Estimated by a model fitted to DFT

{"formula": "ZnTe", "sg": "F-43m", "case": "nearest-neighbour configuration of Ca occupying one Zn site and the Cr_i defect", "xc": "ML-HSE06", "neutral binding energy [eV]": 0.18}
{"formula": "monoclinic HfO2", "sg": "P21/c", "case": "F at an interstitial site in the first coordination shell of substitutional Nb on the Hf site", "xc": "ML-estimated HSE06", "remark": "shallow levels aren't counted", "transition level above valence band (+1/0) [eV]": 0.9}
{"formula": "CdTe", "sg": "F-43m", "case": "migration of interstitial N, zinc-blende, charge 0", "xc": "ML-predicted HSE06", "hopping barrier for long-range diffusion [eV]": 0.94}
{"formula": "zinc-blende SiGe", "case": "beryllium atom at an interstitial site beside a Pd_Ge substitution, an ordered alloy", "xc": "estimated HSE06", "remark": "shallow levels aren't counted", "0/-1 charge-state transition energy above the VBM [eV]": 0.88}
{"formula": "β-Si3N4", "case": "Ge on Si's site next to interstitial N", "xc": "estimated HSE06", "binding energy (positive if they attract) (Fermi level at the conduction band's bottom) [eV]": -1.87}
{"formula": "rhombohedral LaAlO3", "case": "Ba-on-Al substitution in the first coordination shell of a single Ga atom replacing La", "xc": "ML-predicted HSE06", "energy gain upon Ba_Al(-1) + Ga_La(-2) → Ba_Al–Ga_La(-3) [eV]": 0.45}
{"formula": "wurtzite GaN", "case": "Sn in place of one Ga atom beside a La_Ga substitution", "xc": "ML-HSE06", "binding energy at E_F = the conduction band's bottom [eV]": 0}
{"formula": "bixbyite In2O3", "sg": "Ia-3", "case": "complex of a Ge_In substitution and substitutional Sc on the In sublattice", "xc": "estimated HSE06", "remark": "shallow levels aren't counted", "+2/+1 level, VBM-referenced [eV]": 0.24}
{"formula": "β-Ga2O3", "sg": "C2/m", "case": "As_Ga-Ni_i complex", "xc": "estimated HSE06", "association energy for As_Ga(+1) + Ni_i(+1) → As_Ga–Ni_i(+2) [eV]": 0.13}
{"formula": "4H-SiC", "case": "Sb on the Si sublattice as a nearest neighbour of one Li atom in an interstitial position", "xc": "ML-HSE06", "binding energy for all-neutral constituents [eV]": 1.09}
{"formula": "monoclinic ZrO2", "case": "diffusing B interstitials, q = -1", "xc": "estimated HSE06", "migration barrier [eV]": 1.76}
{"formula": "sapphire (Al2O3)", "case": "nearest-neighbor pair of an Al vacancy and Be on the Al site", "xc": "ML-estimated HSE06", "binding energy (positive if they attract) (Be_Al(-1) + v_Al(-2) → Be_Al–v_Al(-3)) [eV]": -0.13}
{"formula": "tetragonal SrTiO3", "case": "C substituting for O paired with substitutional Fe on the Ti site at nearest-neighbour distance", "xc": "ML-HSE06", "remark": "shallow levels aren't counted", "+3/+2 level relative to the VBM [eV]": 2.54}
{"formula": "zinc-blende GaAs", "case": "Ca in place of one Ga atom paired with a Se atom occupying an As site", "xc": "ML-estimated HSE06", "binding energy of the pair in charge state 0 [eV]": 0.66}
{"formula": "bulk 2H-MoS2", "case": "Zn occupying one Mo site as a nearest neighbour of Y on the Mo sublattice", "xc": "ML-HSE06", "remark": "shallow levels aren't counted", "(-2/-3) level measured from the valence band maximum [eV]": 1.3}
{"formula": "litharge-type SnO", "case": "first-neighbour pair formed by the Ge_Sn substitutional defect and In occupying one Sn site", "xc": "ML-estimated HSE06", "remark": "shallow levels aren't counted", "energy of the 0/-1 transition above the valence band top [eV]": 0.08}
{"formula": "wurtzite AlN", "case": "Ge_Al substitutional defect directly beside a single Se atom replacing N", "xc": "surrogate HSE06", "pair binding energy at total charge -1 [eV]": 1.3}
{"formula": "rutile GeO2", "case": "substitutional C on the Ge site and Ge occupying one O site on neighbouring sites", "xc": "ML-estimated HSE06", "remark": "shallow levels aren't counted", "0/-1 level, VBM-referenced [eV]": 2.92}
{"formula": "C", "case": "As substituting C and migrating via a C vacancy [+1], diamond-cubic", "xc": "estimated r2SCAN", "rate-limiting migration barrier [eV]": 8.83}
{"formula": "MgO", "sg": "Fm-3m", "case": "Ge_Mg-Fe_i complex", "xc": "estimated HSE06", "remark": "shallow levels aren't counted", "+4/+3 charge-state transition energy above the VBM [eV]": 1.96}
{"formula": "HfZrO4", "sg": "Pc", "case": "complex of substitutional Sc on the Hf sublattice and Y at a Zr site, an ordered alloy", "xc": "ML-estimated HSE06", "neutral binding energy [eV]": 0.87}
{"formula": "AlAs", "case": "O interstitial with charge 0, zinc-blende", "xc": "ML-estimated HSE06", "migration barrier [eV]": 2.24}
{"formula": "bixbyite Sc2O3", "case": "interstitial Sb atoms carrying total charge +3", "xc": "ML-predicted r2SCAN", "migration barrier [eV]": 1.83}
{"formula": "Y2O3", "sg": "Ia-3", "case": "Bi migration by the interstitial mechanism, bixbyite, charge +3", "xc": "ML-r2SCAN", "hopping barrier for long-range diffusion [eV]": 1.78}
{"formula": "fcc Al", "case": "Al-site B with an adjacent Al vacancy", "xc": "ML-estimated r2SCAN", "migration barrier [eV]": 1.25}
{"formula": "bulk hexagonal BN", "case": "Li_B-Sc_B complex", "xc": "ML-estimated HSE06", "binding energy (attraction positive) for Li_B(+1) + Sc_B(+1) → Li_B–Sc_B(+2) [eV]": 1.63}
{"formula": "CaF2", "sg": "Fm-3m", "case": "+2 state of substitutional Se on the F sublattice diffusing with a F vacancy, fluorite-type", "xc": "ML-r2SCAN", "long-range migration barrier [eV]": 1.98}
{"formula": "crystalline InGaZnO4, with Ga and Zn ordered in rows", "case": "O interstitial immediately neighbouring the Ti-on-Ga substitution", "xc": "ML-HSE06", "remark": "shallow levels aren't counted", "+1/-1 transition level relative to the CBM (downward) [eV]": 0.79}
{"formula": "silicon", "case": "Pd on Si's site next to interstitial Ni", "xc": "ML-estimated HSE06", "charge-neutral pair binding energy [eV]": 0.5}
{"formula": "2H-WS2", "case": "Se substituting for S in the first coordination shell of one Be atom in an interstitial position", "xc": "surrogate HSE06", "remark": "shallow levels aren't counted", "+1/0 ionization level above the VBM [eV]": 1}
{"formula": "zinc-blende InP", "sg": "F-43m", "case": "single Nb atom replacing In directly beside a single Ca atom replacing In", "xc": "ML-HSE06", "remark": "shallow levels aren't counted", "transition level above valence band (+1/0) [eV]": 1.06}
{"formula": "zincite (ZnO)", "case": "nearest-neighbour pair of In substituting for Zn and the Ga_O substitutional defect", "xc": "ML-predicted HSE06", "remark": "shallow levels aren't counted", "+2/0 charge-state transition energy above the VBM [eV]": 1.2}